B14 Ca11 O32 (No. 5), V_B by ML-r2SCAN with HSE06 band edges (remark: further charges may be stable) => donor level (+/0) above E_v 1.49 eV
As4 Be1 Mg1 Si2 (No. 82), Seᵢ by an ML model of the study of a defect (r2SCAN, against HSE06's band edges) (remark: further charges may be stable) => defect formation energy at mid-gap under the most favorable growth conditions 3.03 eV